Estimates from a network trained on simulations for real and hypothetical materials (not simulated directly)

Compound & Theory & Remark & E_form [eV atom⁻¹] \\
\hline
amorphous Si51N19H20B10 at 2.336 g/cm³ & ML-r²SCAN+rVV10 & a learned potential made the glass & -0.18 \\
non-crystalline Zr16Si71B9O4 (1.994 g/cm3) & ML-r²SCAN+rVV10 & a learned potential made the glass & -0.07 \\
non-crystalline Ge52Si6Te31Se11 & ML-r²SCAN+rVV10 & a learned potential made the glass & 0.05 \\
non-crystalline (In2O3)0.639(ZnO)0.246(SnO2)0.115 & ML-r²SCAN+rVV10 & a learned potential made the glass & -1.74 \\
non-crystalline (Y2O3)0.575(BaO)0.268(TiO2)0.157 & ML-r²SCAN+rVV10 & a learned potential made the glass & -3.67 \\
amorphous Si46Ni31Hf23 oxide & ML-r²SCAN+rVV10 & a learned potential made the glass & -2.90 \\
non-crystalline Ge26Si8Te66 & ML-r²SCAN+rVV10 & a learned potential made the glass & 0.05 \\
amorphous Ti61Al23Ge16 oxide & ML-r²SCAN+rVV10 & a learned potential made the glass & -3.01 \\
non-crystalline (SiO2)0.773(Y2O3)0.141(B2O3)0.086 & ML-r²SCAN+rVV10 & a learned potential made the glass & -3.11 \\
non-crystalline (SnO2)0.561(In2O3)0.273(Ga2O3)0.165 & ML-r²SCAN+rVV10 & a learned potential made the glass & -1.82 \\
amorphous Sr94H6 at 2.404 g/cm³ & ML-r²SCAN+rVV10 & a learned potential made the glass & 0.04 \\
amorphous Al95Ir5 oxide & ML-r²SCAN+rVV10 & a learned potential made the glass & -3.15 \\
non-crystalline (Ta2O5)0.689(Nb2O5)0.16(ZrO2)0.113(La2O3)0.038 & ML-r²SCAN+rVV10 & a learned potential made the glass & -3.06 \\
a-W57Ni23Sc13Al7 & ML-r2SCAN & a learned potential made the glass & 0.18 \\
non-crystalline Sb77Se23 & ML-r²SCAN+rVV10 & a learned potential made the glass & 0.03 \\
non-crystalline (Ta2O5)0.342(MgO)0.483(HfO2)0.174 & ML-r²SCAN+rVV10 & a learned potential made the glass & -3.14 \\
non-crystalline (ZnO)0.835(MgO)0.134(Al2O3)0.031 & ML-r²SCAN+rVV10 & a learned potential made the glass & -1.81 \\
amorphous Al81Cu14Hf5 oxide & ML-r²SCAN+rVV10 & a learned potential made the glass & -3.05 \\
amorphous Zn62Si16In15Zr7 oxide & ML-r²SCAN+rVV10 & a learned potential made the glass & -2.06 \\
amorphous Si85Pb9K6 oxide & ML-r²SCAN+rVV10 & a learned potential made the glass & -2.87 \\
a-Ni59Co17B24 & ML-r2SCAN & a learned potential made the glass & -0.06 \\
non-crystalline (HfO2)0.778(La2O3)0.111(ZrO2)0.111 & ML-r²SCAN+rVV10 & a learned potential made the glass & -3.76 \\
a-Ti66Ba21B13 & ML-r2SCAN & a learned potential made the glass & 0.08 \\
non-crystalline La0.45Y0.22Al0.21Hf0.12O1.115N0.296 & ML-r²SCAN+rVV10 & a learned potential made the glass & -3.17 \\